Machine-learning estimates, not calculations

Formula; System; Functional; Binding energy of the pair in charge state +1 [eV]
monoclinic HfO2; 1NN complex of interstitial Be with an extra Li atom between lattice sites; ML-estimated HSE06; 0.25